Properties predicted by machine learning for materials that may not exist (not simulated directly).

[ML-DD-RSH-CAM] MgMn3Se4 (Amm2), Mn on Se's site (remark: further charges may be stable): acceptor ionization energy (0/-) = 2.75 eV
[ML-r²SCAN+rVV10 with HSE06 band edges] zircon-type hafnium silicate (100) on rhombohedral RbLaO2(0001): VBO (HfSiO4 relative to RbLaO2) = -5.78 eV
[ML-HSE06] SnTlF3 (010) surface (Cc), from the bulk band edges: ionisation energy = 5.99 eV
[ML-r²SCAN+rVV10] bilayer CrPdS4 (remark: this method failed a lab check): separation work = 0.389 J/m^2
[ML-r²SCAN+rVV10] tin(100)–lithium oxide (110) interface (remark: this method failed a lab check): work of interfacial separation per unit area = 0.64 J/m^2
[ML-r²SCAN+rVV10 with HSE06 band edges] tin(100)–lithium tantalate (10−10) interface: n-type Schottky barrier height = 1.10 eV
[ML-r²SCAN+rVV10 with HSE06 band edges] P4/nmm CaHBr(001) on Fm-3m RbI(100): VBO (CaHBr relative to RbI) = -1.14 eV
[ML-r²SCAN+rVV10 with HSE06 band edges] cubic yttrium phosphide (100)/orthorhombic AlInN2(110) [wurtzite (10-10)] interface (remark: this method failed a lab check): n-type Schottky barrier height = 0.52 eV
[ML-HSE06] calcium pyrovanadate (Ca2V2O7) (C2/c), oxygen interstitial (remark: further charges may be stable): E(+/0) - E_VBM = 1.48 eV
[an ML model of a dielectric-dependent hybrid + spin-orbit coupling] potassium tantalate–KxAg1−xSbO3 (x = 0.5) heterointerface (substrate: LaAlO3(001)) (remark: this method failed a lab check): CBO (K0.5Ag0.5SbO3 relative to KTaO3) = -1.87 eV
[ML-r2SCAN] Al2CrZr6 (P-62m): formation energy = -0.19 eV atom⁻¹
[ML-r²SCAN+rVV10] amorphous Si83Sb17 oxide (remark: a learned potential made the glass): energy of formation from the elements = -2.70 eV atom⁻¹
[ML-r²SCAN+rVV10] MoGa5La3O14 (P-1): modulus of elasticity in shear = 50 GPa
[ML-r²SCAN+rVV10] AgAc3S2 (Cmcm): formation energy = -1.61 eV atom⁻¹
[ML-r2SCAN] Cr7Nb3 (C2/m): formation energy = 0.16 eV atom⁻¹
[ML-r2SCAN] BiPt6Sc12 (310) surface (Im-3): work function φ = 3.38 eV
[ML-HSE06] indium monophosphide (InP) (P63mc), selenium-for-phosphorus substitution (remark: further charges may be stable): E(+/0) - E_VBM = 1.48 eV
[ML-DD-RSH-CAM] Tm3NdO6 (R3) (remark: 4f levels left out): predicted energy band gap = 7.23 eV
[ML-r²SCAN+rVV10] CrOCl in bilayer form (remark: this method failed a lab check): separation work = 0.238 J/m^2
[ML-r2SCAN] NbCrMnO6 (P42nm): electron band mass = 1.55 m_0
[ML-r2SCAN] Nb3Te2PtS5 (P1): predicted energy band gap = 0.00 eV
[ML-r2SCAN] Ca2FePdH6 (C2/m), (201) surface, from the bulk band edges: ionisation energy = 3.64 eV
[ML-r2SCAN] AgIr on amorphous HfO2 (remark: a learned potential made the glass): unrelaxed work of separation = 0.73 J/m^2
[ML-HSE06] Sr2Ca6Ti3Si2N12 (Pm), Al on Si's site (remark: further charges may be stable): acceptor ionization energy (0/-) = 0.35 eV
[ML-r²SCAN+rVV10] Sn5Au3Sr2 (Cmc21): predicted energy band gap = 0.00 eV
[ML-r²SCAN+U] Mo2ZnO4 (210) surface (Pnma): surface formation energy = 1.52 J/m^2
[an ML model of the study of adsorption in HSE06 (starting from r²SCAN's structures)] scandium(III) phosphate (ScPO4) (P2/c), (010) surface: HSE06 adsorption energy of OH = 2.40 eV
[ML-r2SCAN] crystalline Zr3TiC4/a-ZrO2 gate stack (remark: a learned potential made the glass; this method failed a lab check): effective workfunction Φ_eff = 4.32 eV
[ML-r²SCAN+rVV10] K(PH3)2F·2NH3 (Pnna): predicted energy band gap = 3.93 eV
[ML-r2SCAN] Zn2Rh2Ac (P4/nmm): ρ(300 K) = 35.5 μΩ·cm
[ML-r²SCAN+rVV10 with HSE06 band edges] 1L gallium telluride/silver(111) (remark: this method failed a lab check): n-type Schottky barrier height = 0.42 eV
[ML-r²SCAN+rVV10 on a learned potential's paths] SnLi2Te3 (Cc), diffusion of interstitial lithium, ion charge: 1, path: the easiest: migration barrier = 0.28 eV